Machine-learning estimates, not calculations

## hafnon, HfSiO4, complex of Sb at a site normally held by Si and N at an interstitial site at nearest-neighbour separation
ML-estimated HSE06 results
energy gain upon Sb_Si(-1) + N_i(-2) → Sb_Si–N_i(-3): -0.16 eV

## cubic BN, nearest-neighbour pair of the Be interstitial and Ge substituting for B
estimated HSE06 results
binding energy (Fermi level at mid-gap): -1.16 eV